Rb8U7Tl8IrO32 in I4mm was studied in ML-r²SCAN, where its mean electron effective mass equals 23.3 electron masses.
Within ML-r²SCAN+U+rVV10, PbMn2I6 in C2/m is found to have a mean electron effective mass of 0.85 electron masses.
Cs3BiO3 in Cmcm was studied in ML-r²SCAN+rVV10, where its mean electron effective mass equals 1.92 electron masses.
Se19H16Hf2O2 in P-1 was studied in ML-r²SCAN+rVV10, where its mean electron effective mass equals 2.12 electron masses.